According to ML-r²SCAN+U, Bi1 Cr4 Mg3 O12 in P4/mbm, tetragonal has a bulk modulus B of 199 GPa. At the ML-DFT-r2SCAN level, Ga1 Pt4 Ti1 in C2/m, monoclinic shows a modulus of elasticity in shear of 71 GPa. At the ML-r²SCAN+rVV10 level, an IrO2(110) contact to monolayer Sb2Te3 shows an unrelaxed interfacial cleavage energy of 1.44 J/m^2. At the ML-r²SCAN+U level, Ba4 Ge1 O12 Sn1 Y2 in P4_2/m, tetragonal shows a modulus of elasticity in shear of 72 GPa.